Learned estimates of DFT results for materials that may not exist (not first-principles results):

With ML-r2SCAN, we obtain for WTa<sub>4</sub>As<sub>3</sub> [R-3m, no. 166] a modulus of elasticity in shear of 87 GPa.
Calculations on SrTi<sub>3</sub>Sn<sub>2</sub>H<sub>4</sub> [Fm-3m, no. 225] with ML-r2SCAN yield a modulus of elasticity in shear of 40.6 GPa.
With ML-r2SCAN, we obtain for Y<sub>4</sub>Ti<sub>4</sub>Cu<sub>3</sub>Ag [Fmmm, no. 69] a modulus of elasticity in shear of 32.1 GPa.
With ML-r2SCAN, we obtain for Bi<sub>7</sub>Ru<sub>16</sub>VO<sub>48</sub> [P-31m, no. 162] a modulus of elasticity in shear of 60 GPa.
Calculations on BaAgSn2Se6 [C2/c] with ML-r²SCAN+rVV10 yield a modulus of elasticity in shear of 10.4 GPa.
Calculations on LaTiCrIn<sub>2</sub>O<sub>9</sub> [Cc, no. 9] with ML-r²SCAN+U yield a modulus of elasticity in shear of 61 GPa.
Calculations on VWAg<sub>4</sub> [F-43m, no. 216] with ML-r2SCAN yield a modulus of elasticity in shear of 45.8 GPa.
With ML-r2SCAN, we obtain for Ti<sub>9</sub>Te<sub>3</sub>Pd<sub>2</sub>S<sub>17</sub> [Cm, no. 8] a modulus of elasticity in shear of 20.1 GPa.
Calculations on Sc<sub>4</sub>RuSb [P2<sub>1</sub>/m, no. 11] with ML-r2SCAN yield a modulus of elasticity in shear of 36.9 GPa.
With ML-r2SCAN, we obtain for Mg<sub>9</sub>Al<sub>8</sub>Zn<sub>14</sub>Ga<sub>14</sub>Pd<sub>5</sub> [P-3m1, no. 164] a modulus of elasticity in shear of 35.1 GPa.
With ML-r2SCAN, we obtain for Mg<sub>3</sub>Sn<sub>2</sub>AsPt<sub>15</sub> [P-62m, no. 189] a modulus of elasticity in shear of 59 GPa.
With ML-r2SCAN, we obtain for RbBa3Sr12Nb16O48 [Pm] a modulus of elasticity in shear of 91 GPa.
Calculations on tetragonal NaCo2As2 [I4/mmm, No. 139] with ML-r²SCAN+rVV10 yield a modulus of elasticity in shear of 38.3 GPa.
Calculations on Zr<sub>2</sub>CoAuSn<sub>2</sub> [P3m1, no. 156] with ML-r2SCAN yield a modulus of elasticity in shear of 66 GPa.
Calculations on TbEr<sub>2</sub>Si<sub>2</sub>SnPd<sub>6</sub> [P2/m, no. 10] with ML-r2SCAN yield a modulus of elasticity in shear of 48.3 GPa.
Calculations on Ga<sub>5</sub>AlSn [P4/mmm, no. 123] with ML-r2SCAN yield a modulus of elasticity in shear of 10.0 GPa.
With ML-r²SCAN+rVV10, we obtain for Tl<sub>2</sub>SrPbSi<sub>2</sub>Mg<sub>6</sub> [P-31c, no. 163] a modulus of elasticity in shear of 26.3 GPa.
With ML-r2SCAN, we obtain for Y<sub>15</sub>CoBi<sub>6</sub>Ir<sub>6</sub> [I-4m2, no. 119] a modulus of elasticity in shear of 35.9 GPa.
Calculations on Zr<sub>3</sub>In<sub>2</sub>B<sub>4</sub> [Immm, no. 71] with ML-r2SCAN yield a modulus of elasticity in shear of 77 GPa.
With ML-r2SCAN, we obtain for ZrTa<sub>3</sub>N<sub>6</sub> [P2<sub>1</sub>/m, no. 11] a modulus of elasticity in shear of 151 GPa.
With ML-r²SCAN+U, we obtain for Cr5Ni2O8 [I4/mmm] a modulus of elasticity in shear of 75 GPa.
With ML-r2SCAN, we obtain for Pr<sub>2</sub>Sc<sub>3</sub>Al<sub>4</sub>Co<sub>14</sub>Au<sub>2</sub> [P-1, no. 2] a modulus of elasticity in shear of 49 GPa.
Calculations on Ra<sub>2</sub>YbPuCuO<sub>8</sub> [Fm-3m, no. 225] with ML-r²SCAN+U yield a modulus of elasticity in shear of 62 GPa.
With ML-r²SCAN+rVV10, we obtain for Al<sub>2</sub>GeSiTe<sub>6</sub> [R3, no. 146] a modulus of elasticity in shear of 16.1 GPa.
With ML-r²SCAN+rVV10, we obtain for YBiN2 [I-42d] a modulus of elasticity in shear of 16.1 GPa.
Calculations on Ra<sub>5</sub>Sb<sub>4</sub>O<sub>15</sub> [P-3m1, no. 164] with ML-r2SCAN yield a modulus of elasticity in shear of 63 GPa.
Calculations on YIr<sub>6</sub>Ge<sub>3</sub>Si [P-6m2, no. 187] with ML-r2SCAN yield a modulus of elasticity in shear of 103 GPa.
Calculations on IrGe<sub>53</sub> [F-43m, no. 216] with ML-r2SCAN yield a modulus of elasticity in shear of 46.2 GPa.
With ML-r2SCAN, we obtain for ScNi<sub>6</sub>Ge<sub>4</sub> [P-6m2, no. 187] a modulus of elasticity in shear of 58 GPa.
With ML-PBEsol, we obtain for BeNi5Ge3 [P63/mcm] a modulus of elasticity in shear of 44.2 GPa.
Calculations on Sc<sub>3</sub>Sb<sub>2</sub>Te [P-3m1, no. 164] with ML-r2SCAN yield a modulus of elasticity in shear of 42.3 GPa.
Calculations on Gd23RuO37 [P1] with ML-r2SCAN yield a modulus of elasticity in shear of 59 GPa.